Values estimated by a neural network for known or invented materials (not calculations).

[ML-DFT-r2SCAN] LaAu4 [I4/mmm]: E_coh (SOC) = 4.2 eV atom⁻¹
[ML-r²SCAN+rVV10] Ge3La8PS4 [R-3m, No. 166]: lowest principal unscreened plasma frequency = 2.5 eV
[ML-r²SCAN+rVV10] CoCu3Mn2Te12 [C2/m, No. 12]: visible light transmission (VLT) through a 10 nm film = 29 %
[ML-r²SCAN+rVV10] R-3m Bi3Se4(0001) on Fm-3m MgO(100): interfacial dipole shift = 0.2 eV